Formula & Symmetry & Case & Functional & Remark & Result \\
\hline
SrBeSiO4 & P4122 & - & ML-DFT (r2SCAN) & - & optical dielectric constant calculated with r2SCAN 2.95 \\
Pd13Cu2(-211) slab & P-1 & - & ML-DFT (PBEsol) & - & vacuum work function 5.31 eV \\
LiScGeS3 & P21/m & - & ML-r2SCAN+rVV10 & - & electron effective mass m* 0.58 m₀ \\
Sr6Co3InO12 & C2 & - & ML-r2SCAN+U & - & electron effective mass m* 26.1 m₀ \\
SrCo4Ga8 & I4/mmm & (110) surface & ML-DFT (r2SCAN) & - & vacuum work function 3.27 eV \\
bilayer GeAsSe & - & - & ML-r2SCAN+rVV10 & this method failed a lab check & separation energy per unit area 0.272 J/m^2 \\
Mg5TeS4 & I-4m2 & substitutional Li impurity at the Mg site & ML-hybrid DFT (HSE06) & further charges may be stable & transition level ε(0/-1) measured from the VBM 0.62 eV \\
In5Au6 & Immm & - & ML-DFT (r2SCAN) & - & bulk modulus 84 GPa \\
68.1Ta2O5–31.9SrO glass (mol%) & - & - & ML-r2SCAN+rVV10 & a learned potential made the glass & modulus of elasticity in tension 81 GPa \\
bilayer of CrPS4 & - & - & ML-r2SCAN+rVV10 & this method failed a lab check & separation energy per unit area 0.254 J/m^2 \\
Rb2Cd3Cl8 & C2/m & - & ML-hybrid DFT (HSE06) & - & predicted bandgap 5.08 eV \\
BaSi6As2P4Pb2 & P42mc & As vacancy & ML-DD-RSH-CAM & further charges may be stable & transition level ε(0/-1) measured from the VBM 0.51 eV \\
BaAg32C3S20 & P-1 & - & ML-hybrid DFT (HSE06) & - & predicted bandgap 1.40 eV \\
Si5Se6S4 & I-4 & Si antisite on the S site & ML-r2SCAN+rVV10 with HSE06 band edges & further charges may be stable & transition level ε(0/-1) measured from the VBM 2.43 eV \\
NaLuS2 (10-14)/SnSb2Te4 (0001) heterostructure & - & - & ML-r2SCAN+rVV10 with HSE06 band edges & - & VBO (film relative to the substrate) -0.95 eV \\
amorphous W56P40Ti4 & - & - & ML-DFT (r2SCAN) & a learned potential made the glass; the modulus is about 15% above a fully relaxed glass's & modulus of elasticity in tension 206 GPa \\
Ti2MgInN & P4/mmm & - & ML-DFT (r2SCAN) & - & ΔE_f -0.84 eV atom⁻¹ \\
Y2Ti3Pd2AuIn3 & I4mm & - & ML-HSEsol & - & predicted bandgap 0.00 eV \\
Cu2HgGeS4 (110)/CdP2 (100) heterostructure & - & - & ML-r2SCAN+rVV10 with HSE06 band edges & - & VBO (film relative to the substrate) -0.12 eV \\
SrSnO3–BiIn0.25Lu0.75O3 heterointerface (substrate: SrSnO3(001)) & - & - & an ML model of a dielectric-dependent hybrid with spin–orbit coupling & this method failed a lab check & VBO (first layer relative to the second layer) -1.63 eV \\
PtAlNbO6 & P42nm & - & ML-DFT (r2SCAN) & without LO-TO splitting & top zone-centre optical mode 833 cm⁻¹ \\
Y3Bi2Se(10-12) slab & P-3m1 & - & ML-r2SCAN+rVV10 & - & vacuum work function 3.33 eV \\
MgBeAgHSe3(112) slab & P-4m2 & from the bulk band edges & ML-hybrid DFT (HSE06) & - & ionization energy 5.82 eV \\
Mg5ZrAg4 & P4/mmm & - & ML-DFT (r2SCAN) & - & modulus of rigidity (G) 29.9 GPa \\
LuZr2Sc6TaC12 & Cm & - & ML-DFT (r2SCAN) & - & bulk modulus 182 GPa \\
BiErO3–LaScO3 heterointerface (substrate: LaSc0.5In0.5O3(001)) & - & - & an ML model of a dielectric-dependent hybrid with spin–orbit coupling & this method failed a lab check & VBO (first layer relative to the second layer) 0.94 eV \\
1L-ZrS3 contacted by Ni (111) & - & - & ML-r2SCAN+rVV10 with HSE06 band edges & this method failed a lab check & barrier height Φ_Bn 0.25 eV \\
LiZr2S4(310) slab & Fd-3m & - & ML-r2SCAN+rVV10 & - & vacuum work function 4.38 eV \\
GaAs/Al0.75Ga0.25As on InP(110) & - & - & ML-HSE06 with spin–orbit coupling & this method failed a lab check & VBO (first layer relative to the second layer) 0.41 eV \\
amorphous Ge24Si25Te24Se27 & - & - & an ML model of a learned potential & - & mass density ρ_m 4.16 g/cm³ \\
Bi (0001)/α-cristobalite-type SiO2 (001) stack & - & - & ML-r2SCAN+rVV10 with HSE06 band edges & - & barrier height Φ_Bn 3.04 eV \\
FeGeBrI4 & Cmcm & - & ML-hybrid DFT (HSE06) & - & predicted bandgap 1.72 eV \\